1. In0.4375Al0.125Ga0.4375P/In0.0625Al0.9375As0.625P0.375 heterojunction, coherently strained to (110)-oriented GaAs: ML-HSE06 + spin-orbit coupling (remark: this method failed a lab check) barrier height for electrons going from the first layer to the second layer -0.22 eV
2. CoPt(001) (P4/mmm)/CuGaS2(110) (I-42d): ML-r2SCAN+rVV10 (remark: this method failed a lab check) work of interfacial separation 2.11 J m⁻²
3. LaZn(110) (Pm-3m)/Si(100) (Fd-3m): ML-r2SCAN+rVV10 (remark: this method failed a lab check) work of interfacial separation 2.49 J m⁻²
4. tetragonal CaLaN4 (No. 141), (100) face: ML-r²SCAN specific surface energy 0.63 J m⁻²
5. trigonal HgPd2S3 (No. 164), neutral sulfur vacancy, in the sulfur-rich limit: ML-r2SCAN+rVV10 defect formation energy 1.89 eV
6. orthorhombic V16OSe15 (No. 42), selenium–vanadium anti-site defect pair, charge: 0: ML-r²SCAN formation energy of a close antisite pair 5.81 eV
7. Pnma CaSc2O4(001) on P63/mmc WSe2(0001): ML-r2SCAN+rVV10 with HSE06 band edges barrier height for holes going from the film to the substrate -1.69 eV
8. rhombohedral SrGa2P2 (No. 166): ML-r²SCAN (remark: without LO-TO splitting) top zone-centre optical mode 322 cm⁻¹
9. amorphous Si16As23Se29Te32: ML-r2SCAN+rVV10 (remark: a learned potential made the glass) energy of formation -0.08 eV atom⁻¹
10. CoSb4O9 (P2/c): ML-HSE06 formation energy -1.27 eV atom⁻¹
11. HfSiO4 with a CaW overlayer: ML-r²SCAN (remark: a learned potential made the glass; this method failed a lab check) eWF 3.69 eV
12. InMg on amorphous ZrO2: ML-r²SCAN (remark: a learned potential made the glass; this method failed a lab check) eWF 3.54 eV
13. orthorhombic FIrP2 (No. 63): ML-r²SCAN formation energy -0.96 eV atom⁻¹
14. Fe2TiGe (Fm-3m): ML-r²SCAN (remark: without LO-TO splitting) top zone-centre optical mode 303 cm⁻¹
15. triclinic tristrontium tungstate (No. 1): ML-r2SCAN+U bulk modulus K 109 GPa
16. hexagonal HoRh6Ge4 (No. 187): ML-r²SCAN (remark: 4f levels left out) estimated energy band gap 0.00 eV
17. LaScO3/K0.5Ag0.5Nb0.75Sb0.25O3 on K0.5Ag0.5TaO3(001): an ML model of a dielectric-dependent hybrid + spin-orbit coupling (remark: this method failed a lab check) barrier height for holes going from the first layer to the second layer -0.11 eV
18. Os(0001)/single-layer PtSe2: ML-r2SCAN+rVV10 with HSE06 band edges (remark: this method failed a lab check) electron barrier height 1.14 eV
19. tetragonal ZrNb3O (No. 129): ML-r²SCAN bulk modulus K 180 GPa
20. amorphous Mg30.3Ge11Ga2.6O56.1: ML-r²SCAN (remark: a learned potential made the glass) static dielectric constant ε_0 10.1
21. hexagonal Ca4InRh3O12 (No. 194): ML-HSE06 estimated energy band gap 0.05 eV
22. SrLiAl2Si3N7 (Cm): ML-r2SCANh (remark: without LO-TO splitting) top zone-centre optical mode 1019 cm⁻¹
23. amorphous sodium-selenium (28 at.% Na and 72 at.% Se): ML-r2SCAN+rVV10 (remark: a learned potential made the glass) energy of formation -0.29 eV atom⁻¹
24. AgC2N3 (Pnma), (301) surface, from the bulk band edges: ML-r2SCAN+rVV10 ionization potential (IP) 6.39 eV